Learned estimates of DFT results for materials that may not exist (not first-principles results):

When amorphous Hf50Pb30Nb16Zr4 oxide is calculated with ML-r2SCAN (remark: a learned potential made the glass), the DC dielectric constant is 21.
We ran an ML model of a dielectric-dependent hybrid + spin-orbit coupling on KTaO3/PbSnO3 on SrTiO3(001) (remark: this method failed a lab check) and found that its VBO (KTaO₃ − PbSnO₃) is -0.7 eV.
We ran ML-r2SCAN+rVV10 on Ba3CaTe4 (Cmmm) and found that its electron band mass is 0.4 mₑ.
We ran ML-r2SCAN on the Mg₆Cd₉Te₁₄Se (1 0 3) surface (P4/mmm) and found that its IP is 5.5 eV.